| crystal | symmetry | system | method | remark | result |
|---|---|---|---|---|---|
| β-Al1.5In0.25Ga0.25O3/β-Ga0.75Al1.25O3 interface (substrate: β-Ga2O3(001)) | - | - | an ML model of a dielectric-dependent hybrid with spin–orbit coupling | this method failed a lab check | valence-band edge of the first layer above that of the second layer -0.1 eV |
| Sr8As5F | I-4 | - | ML-r2SCAN+rVV10 | - | effective mass of electrons 0.3 m_0 |
| Cs3InO3 | P21/c | - | ML-hybrid DFT (HSE06) | - | predicted band gap E_g 3.6 eV |
| Hf (hafnium) | P63/mmc | single copper impurity atom | ML-DFT (r2SCAN) | - | ΔH_sol (elemental solute reference) 0.7 eV |
| P63/mmc SrCuAs(10-12) on P-3m1 MgCl2(0001) | - | - | ML-r2SCAN+rVV10 with HSE06 band edges | - | valence-band edge of the film above that of the substrate 6.3 eV |
| Ho3BH24C16O10 | Cm | - | ML-hybrid DFT (HSE06) | 4f levels left out | predicted band gap E_g 5.4 eV |
| Mo(110)–monolayer α-In2Se3 (tetrahedral In down) interface | - | - | ML-r2SCAN+rVV10 with HSE06 band edges | this method failed a lab check | Schottky barrier to the conduction band 0.5 eV |
| TbPO4 (terbium phosphate) | I41/amd | Zr substitutional on Tb | ML-hybrid DFT (HSE06) | further charges may be stable; 4f levels left out | acceptor level (0/-1) above E_v 7.6 eV |
| LiLaO2 | I-42d | (100) surface | ML-r2SCAN+rVV10 | - | ionization potential (IP) 4.5 eV |
| glassy Hf-W-O (cation ratio Hf:W = 56:44) | - | - | ML-DFT (r2SCAN) | a learned potential made the glass | ε_s 13 |
| Ge14H12Cl2Te2 | C2/c | - | ML-r2SCAN+rVV10 | - | effective mass of electrons 0.4 m_0 |
| amorphous As65Ba35 oxynitride with 11% N | - | - | ML-r2SCAN+rVV10 | a learned potential made the glass | mass density (ρ) 4.8 g/cm³ |
| KNbO3/Sr0.5Ca0.5Sn0.5Ti0.5O3 interface (substrate: SrTiO3(001)) | - | - | an ML model of a dielectric-dependent hybrid with spin–orbit coupling | this method failed a lab check | valence-band edge of the first layer above that of the second layer 0.4 eV |
| BaSr4Zn3O8 | R-3m | - | ML-r2SCANh | - | static ε_r 14 |
| GdPt2P2 | P4/nmm | (111) slab | ML-DFT (r2SCAN) | - | workfunction 4.3 eV |
| Mg32BeV7O40 | P4/m | - | ML-r2SCAN+U | - | valence-band hole effective mass 24 m_0 |
| Cr4AlB5 | Cmcm | (010) slab | ML-DFT (r2SCAN) | - | workfunction 3.9 eV |
| rhombohedral LiPb(10-11) deposited on hexagonal AlN(11-20), lattice match 2 | - | - | ML-r2SCAN+rVV10 with HSE06 band edges | this method failed a lab check | Schottky barrier to the conduction band 2.5 eV |
| AlGaB6O12 | P-1 | (001) slab | ML-DFT (r2SCAN) | - | ionization potential (IP) 7.6 eV |
| TaNbGaC | P63mc | - | ML-DFT (r2SCAN) | - | bulk modulus B 199 GPa |
| Pnma NiSi(011) on Pm-3m Ni3Si(111) | - | - | ML-r2SCAN+rVV10 | this method failed a lab check | work per unit area to separate the interface into two free surfaces 3.7 J/m2 |
| Ba2NiHfS5 | Cmc21 | - | ML-r2SCAN+rVV10 | without LO-TO splitting | top zone-centre optical mode 366 cm-1 |
| SbOF3 | P-1 | at 300 K | ML-r2SCAN+rVV10 | - | κ_lat without phonon-isotope scattering 1.4 W/m·K |
| Rb2ZnPI | P21/m | - | ML-DFT (r2SCAN) | - | predicted band gap E_g 1.8 eV |
| Zr10Sn6C | R-3 | - | ML-DFT (r2SCAN) | - | electrical resistivity at 300 K 98 μΩ·cm |
| amorphous Zn71Si19W10 oxide | - | - | ML-r2SCAN with HSE06's shift | a learned potential made the glass; this method failed a lab check | predicted E_Tauc 3.7 eV |
| Na in Au at 650 K | - | - | ML-DFT (r2SCAN) | - | grain boundary segregation free energy -0.2 eV |
| film of Nb3Ni on a-HfO2 | - | - | ML-DFT (r2SCAN) | a learned potential made the glass; this method failed a lab check | effective work function (EWF) 3.8 eV |
| Cs2Li2US4 | C2/m | - | ML-DFT (r2SCAN) | - | effective mass of electrons 8 m_0 |
| ZrInSb | Cmcm | (131) surface | ML-DFT (r2SCAN) | - | workfunction 4.1 eV |
| C13H10O3 | Pban | - | ML-r2SCAN+rVV10 | - | G 6 GPa |
| film of crystalline TiN on a-HfO2 | - | - | ML-DFT (r2SCAN) | a learned potential made the glass | work of adhesion W_ad for rigid separation 1.8 J/m2 |